formula & space group & functional & ε″ (interband, 5 eV) \\
\hline
Ba2GaIrPb10 & P-4m2 & ML-DFT-r2SCAN & 5.39 \\
Rh4GeSb & R-3m & ML-DFT-r2SCAN & 7.71 \\
Sc3Pd2Ge7 & P-6m2 & ML-DFT-r2SCAN & 8.35 \\
Pt2WRh9 & Pm & ML-DFT-r2SCAN & 6.09 \\
Co2NiCuN & P4/mmm & ML-DFT-r2SCAN & 9.5 \\
La2Si4InGa3 & P-4m2 & ML-DFT-r2SCAN & 7.51 \\
Ba3Ag9Mg2 & Immm & ML-DFT-r2SCAN & 3.74 \\
CeCd3 & Pm-3m & ML-DFT-r2SCAN & 7.30 \\
Ca6La2Ni11P13 & Fm-3m & ML-DFT-r2SCAN & 7.56 \\
SrZnSb2 & Cmcm & ML-r2SCAN+rVV10 & 8.10 \\
Zr4CTe5 & C2/m & ML-DFT-r2SCAN & 9.5 \\
Hf15CdSi16 & Cm & ML-DFT-r2SCAN & 11.8 \\
TiNbMn4 & R3m & ML-DFT-r2SCAN & 10.3 \\
Zn8Ge4Pd12C9 & Pm & ML-DFT-r2SCAN & 7.44 \\
Y9GeSb2Te2Se3 & Pn-3m & ML-r2SCAN+rVV10 & 8.16 \\
ScZn16Al12 & I-43m & ML-DFT-r2SCAN & 2.59 \\
GaCuAuZn & Pmmm & ML-DFT-r2SCAN & 5.10 \\
La3Al4Si6 & P-3m1 & ML-DFT-r2SCAN & 10.0 \\
Mg3ScZr3 & Pmma & ML-DFT-r2SCAN & 5.03 \\
La3Pd2Ge2 & Immm & ML-DFT-r2SCAN & 8.01 \\
YScAu2Nb2 & P-3m1 & ML-DFT-r2SCAN & 7.85 \\
Sc15Ga9Sb6Ir2Pt3 & I-4m2 & ML-DFT-r2SCAN & 10.1 \\
Sc4AsS3 & I4/mmm & ML-DFT-r2SCAN & 6.64 \\
Dy6RuCd5 & Cmmm & ML-DFT-r2SCAN & 5.93 \\